ML-r²SCAN gives Na3O12Pu3V (R3c, rhombohedral) a lead of parallel spins over the best other order of 2 meV per magnetic atom. ML-r²SCAN+U predicts that Cl24F3H6MoNi15 (C2/c, monoclinic) has a lead of parallel spins over the best other order of -19 meV per magnetic atom. ML-r²SCAN gives Ag3Ga2Mn3 (Cmmm, orthorhombic) a lead of parallel spins over the best other order of -50 meV per magnetic atom. ML-r²SCAN predicts that cobalt(II) sulfide (CoS) (P63/mmc, hexagonal) has a lead of parallel spins over the best other order of -53 meV per magnetic atom. ML-r²SCAN+U+rVV10 gives Bi2Cr2O9 (Fd-3m, cubic) a lead of parallel spins over the best other order of -4 meV per magnetic atom. ML-r²SCAN gives Zn2NiSO6 (R-3) a lead of parallel spins over the best other order of -7 meV per magnetic atom. ML-r²SCAN gives Zr9Al3Fe3Pt14 (Cmcm) a lead of parallel spins over the best other order of -7 meV per magnetic atom. ML-r²SCAN+U gives CuNb3 (P21/c, monoclinic) a lead of parallel spins over the best other order of -1 meV per magnetic atom.